formula; theory; remark; interfacial work of separation [J/m2]
ScN(100)/GeAsSe(001); ML-r2SCAN+rVV10; this method failed a lab check; 0.45
Ni3P(100)/Ta2Se(001); ML-r2SCAN+rVV10; this method failed a lab check; 1.18
Sn(100)/SrAgP(10-10); ML-r2SCAN+rVV10; this method failed a lab check; 0.83
NaCl(100)/Ba2OTe(001); ML-r2SCAN+rVV10; this method failed a lab check; 0.30
LaSb(100)/AlN(11-20); ML-r2SCAN+rVV10; this method failed a lab check; 0.90
Fd-3m TiW(100) [bcc (100)] on P42/mnm MgF2(110), fit 4; ML-r2SCAN+rVV10; this method failed a lab check; 0.85
Al(100)/AlP(110); ML-r2SCAN+rVV10; this method failed a lab check; 1.04
SrRuO3(010)/Ta2B(101); ML-r2SCAN+rVV10; this method failed a lab check; 5.52
cubic La2O3(110)/Cs2P3(111), fit 2; ML-r2SCAN+rVV10; this method failed a lab check; 0.51
P42/mnm IrO2(110) on P63mc CdS(11-20); ML-r2SCAN+rVV10; this method failed a lab check; 1.27
I4/mcm Co2B(101) on Pm-3m LaAlO3(110); ML-r2SCAN+rVV10; this method failed a lab check; 1.76
F-43m GaSb(100) on I-4 Ni3P(100); ML-r2SCAN+rVV10; this method failed a lab check; 2.26